# Output of a DFT surrogate

[ML-DFT (r2SCAN)] H6C9SO2F3 (P3, trigonal), H/S site exchange, charge: 0: antisite pair formation energy (nearby sites) = 1.67 eV
[ML-r²SCAN+rVV10] Au2SiTe3 (Cmc21), Te and Au on each other's sites, charge: 0: antisite pair formation energy (nearby sites) = 1.57 eV
[ML-DFT (r2SCAN)] Sc6Zn2Sb3Rh (Im-3, cubic), Sb/Rh site exchange, charge: 0: antisite pair formation energy (nearby sites) = 1.54 eV
[ML-DFT (r2SCAN)] Si2Sn (Pnma, orthorhombic), Si/Sn site exchange, charge: 0: antisite pair formation energy (nearby sites) = 0.07 eV